Mn3Si8NiO20 in C2/c, neutral O vacancy, O-rich; ML-r2SCAN+U; formation energy E$_f$ 5.5 eV
K$_2$SnSe$_2$S in C2/m, monoclinic, neutral Se vacancy, Se-rich; ML-r2SCAN+rVV10; formation energy E$_f$ 1.4 eV
Cs$_5$AsP$_4$S$_{12}$ in P4$_2$/m, tetragonal, neutral S vacancy, S-rich; ML-r2SCAN+rVV10; formation energy E$_f$ 1.1 eV
C$_{14}$H$_{20}$N$_2$TlO$_2$P in Cc, monoclinic, neutral O vacancy, O-rich; ML-r2SCAN+rVV10; formation energy E$_f$ 3.3 eV
ErTa$_2$C$_4$ (erbium tantalum carbide) in Pnma, orthorhombic, neutral C vacancy, C-rich; ML-r2SCAN; formation energy E$_f$ -0.2 eV
Nb$_6$Ni$_3$GaN$_2$ (niobium nickel gallium nitride) in C2, monoclinic, neutral N vacancy, N-rich; ML-r2SCAN; formation energy E$_f$ 3.4 eV
InPt5P in P4/mmm, neutral Pt vacancy, Pt-rich; ML-r2SCAN; formation energy E$_f$ 0.8 eV
Sr$_{12}$VRh$_7$O$_{36}$ (strontium vanadium rhodium oxide) in P$\bar{4}$m2, tetragonal, neutral O vacancy, O-rich; ML-r2SCAN; formation energy E$_f$ -0.3 eV
YAu$_3$S$_3$ (yttrium gold sulfide) in Im$\bar{3}$, cubic, neutral S vacancy, S-rich; ML-r2SCAN+rVV10; formation energy E$_f$ 1.9 eV
CaLuTa$_3$O$_{10}$ (calcium lutetium tantalum oxide) in P$\bar{4}$m2, tetragonal, neutral O vacancy, O-rich; ML-r2SCAN; formation energy E$_f$ 5.9 eV
Hf7H8Ni2W in P21/c, neutral Ni vacancy, Ni-rich; ML-r2SCAN+rVV10; formation energy E$_f$ 1.7 eV
Sr3Nb2VO9 in P-3m1, neutral V vacancy, V-rich; ML-r2SCAN; formation energy E$_f$ 1.6 eV
Tl2GeTe5 in P4/mbm, neutral Tl vacancy, Tl-rich; ML-r2SCAN+rVV10; formation energy E$_f$ 0.8 eV
LuSc$_2$Te$_3$As in P$\bar{4}$m2, tetragonal, neutral As vacancy, As-rich; ML-r2SCAN; formation energy E$_f$ 3.0 eV
YF$_2$ (yttrium fluoride) in P2$_1$/c, monoclinic, neutral Y vacancy, Y-rich; ML-r2SCAN+U; formation energy E$_f$ 2.3 eV
Y2In2O7 in P21, neutral O vacancy, O-rich; ML-r2SCAN; formation energy E$_f$ 0.8 eV
ZnWO$_4$ (zinc tungsten oxide) in P2/c, monoclinic, neutral O vacancy, O-rich; ML-r2SCAN; formation energy E$_f$ 5.1 eV
Dy$_{15}$SbO$_{24}$ in R3, rhombohedral, neutral O vacancy, O-rich; ML-r2SCAN; formation energy E$_f$ 5.5 eV
CaLaPtGe$_2$ (calcium lanthanum platinum germanide) in C2/m, monoclinic, neutral Ge vacancy, Ge-rich; ML-r2SCAN; formation energy E$_f$ 2.0 eV
Fe-Ni-Pt compound Fe$_4$Ni$_5$Pt in C2/m, monoclinic, neutral Pt vacancy, Pt-rich; ML-r2SCAN; formation energy E$_f$ 2.4 eV
CrTiO$_3$ (chromium titanium oxide) in R3c, rhombohedral, neutral O vacancy, O-rich; ML-r2SCAN; formation energy E$_f$ 5.8 eV
PbGdO$_2$ (lead gadolinium oxide) in R$\bar{3}$m, rhombohedral, neutral O vacancy, O-rich; ML-r2SCAN; formation energy E$_f$ 5.0 eV
ScLaN2 in R-3m, No. 166, neutral N vacancy, in the nitrogen-rich limit; ML-r2SCAN; formation energy E$_f$ 2.2 eV
Zr3Ti3Ge2Bi in Pm, neutral Zr vacancy, Zr-rich; ML-PBEsol; formation energy E$_f$ 2.9 eV